# Neural-network predictions for materials that may not exist (not first-principles results)

Formula & Space group & Theory & Remark & Highest optical phonon frequency at Γ [cm^-1] \\
\hline
HfThPtSe3S3 & Pmm2 & ML-DFT-r2SCAN & without LO-TO splitting & 342 \\
gadolinium tantalum oxide Gd3Ta2O10 & C2/m & ML-DFT-r2SCAN & without LO-TO splitting & 824 \\
CrIn2BS6 & P1 & ML-DFT-r2SCAN & without LO-TO splitting & 646 \\
Ga3B3As4P2 & C2/c & ML-DFT-r2SCAN & without LO-TO splitting & 730 \\
ZrTiMn2Sn2Ru2 & P-3m1 & ML-DFT-r2SCAN & without LO-TO splitting & 252 \\
Mg4CdSe5 & P3m1 & ML-r2SCAN+rVV10 & without LO-TO splitting & 336 \\
calcium scandium oxide Ca2Sc2O5 & Ima2 & ML-DFT-r2SCAN & without LO-TO splitting & 721 \\
Na16Hg3Te8 & P4/mmm & ML-r2SCAN+rVV10 & without LO-TO splitting & 216 \\